# Surrogate-model predictions for materials that may not exist (not simulated directly)

Pd(001) bonded to Hf-terminated SrHfO3(010) by ML-r²SCAN+rVV10 with HSE06 band edges => n-type Schottky barrier 3.15 eV
Fe3Ge2O8(10-1) slab (space group C2/m), from the bulk band edges by ML-r²SCAN+U => ionisation energy 6.17 eV
CaPtZnGe2 (space group I-4m2) by ML-r2SCAN => free-carrier plasma frequency 5.13 eV
Al, dilute Ba impurity by ML-r2SCAN => heat of solution ΔH_sol from the pure element 3.25 eV
Au6Ru5OsP6 (space group P42/mmc) by ML-r²SCAN+rVV10 => bulk modulus 190 GPa
a-GeAsTe (atomic ratio Ge:As:Te = 19:16:65) by ML-r2SCAN (remark: a learned potential made the glass) => ε(0) 24.6
a-Te–Ta–Bi–O (20.7 at.% Te, 7.6 at.% Ta, 4.6 at.% Bi and 67.2 at.% O) by ML-r²SCAN with HSE06's shift (remark: a learned potential made the glass; this method failed a lab check) => estimated optical band gap (Tauc) 3.70 eV
C4H7GaO8 (space group Ibam) by ML-r²SCAN and r²SCAN+rVV10 => static dielectric constant 4.46
hexagonal BN(0001)/BaCu2Se2(101) stack, coincidence cell 2 by ML-r²SCAN+rVV10 with HSE06 band edges => valence band offset ΔE_v (positive if lower in BaCu2Se2) -2.53 eV
Mg2Nb3Cu10Ge5 (space group I4/mmm) by ML-r2SCAN => rigidity modulus 60 GPa
TiTaRu2 (space group P4/mmm) by ML-r2SCAN => rigidity modulus 98 GPa
Ca3AuSn3 (space group C2/m), (001) surface by ML-r2SCAN => surface formation energy 0.68 J/m²
Sn(100) bonded to Ru-terminated RuSi(111) by ML-r²SCAN+rVV10 (remark: this method failed a lab check) => work of separation 2.02 J/m²
Rh5FeGe (space group R-3m) by ML-r2SCAN => free-carrier plasma frequency 3.59 eV
amorphous Si0.9P0.1O2.05/InP by ML-r²SCAN with hybrid band edges (remark: a learned potential made the glass; this method failed a lab check) => electron tunneling barrier 4.44 eV
V4Ga2C3(10-10) slab (space group P63/mmc) by ML-r²SCAN+rVV10 => surface formation energy 2.18 J/m²
Cu3Al on an amorphous SiO2 substrate by ML-r2SCAN (remark: a learned potential made the glass) => work of separation with slabs frozen at the interface geometry 0.42 J/m²
YRhIn(210) slab (space group Pnma) by an ML model of the study of adsorption in HSE06+D4 (starting from r²SCAN's structures) => HSE06-D4 adsorption energy of OH -1.46 eV
Ba2ZnSnS4 (space group I-4), Vac_Ba[0], Ba-rich regime by ML-r2SCAN => energy of formation 5.31 eV
RhRu7 (space group Cmcm), (130) surface by ML-r2SCAN => O adsorption energy (r2SCAN) -0.67 eV
BaPbF4 (space group I41/amd) by ML-r²SCAN, quasi-harmonic to first order => α_V/3 at 300 K (r2SCAN) 20.2 ppm/°C
Sr2BiSbO6 (space group C2/m) by ML-HSE06 => electronic contribution to the dielectric constant 4.40
SrTiO3/BiInO3 on LaScO3(001) by an ML model of a dielectric-dependent hybrid+SOC (remark: this method failed a lab check) => valence band offset ΔE_v (positive if lower in BiInO3) -0.39 eV
Zn(0001) bonded to Mo2B(101) by ML-r²SCAN+rVV10 (remark: this method failed a lab check) => work of separation 3.14 J/m²
Ti7TcO16 (space group C2/c) by ML-r2SCAN => enthalpy of formation -3.09 eV/atom
LaPdSb2(201) slab (space group P4/nmm) by ML-r²SCAN+rVV10 => vacuum work function 4.07 eV
SiIr4In2(103) slab (space group I4/mmm) by ML-r2SCAN => vacuum work function 4.73 eV
Rb5CsO3 (space group P2/m) by ML-r²SCAN+rVV10 => electron band mass 0.43 mₑ
a-SiO2/a-HfO2 heterostructure with a ternary oxide interlayer of 75 cation% Tb and 25 cation% La by ML-r2SCAN (remark: a learned potential made the glass; this method failed a lab check; the HfO2 is largely crystalline) => V_t shift -0.477 V
Ga (space group P63/mmc), dilute Pd impurity by ML-r2SCAN => heat of solution ΔH_sol from the pure element -0.81 eV
Gd2W3O12 (space group C2/m) by ML-HSE06 => estimated energy gap 5.53 eV
MgCd2As2 (space group P42/nmc) by ML-r²SCAN and r²SCAN+rVV10 => static dielectric constant 27.5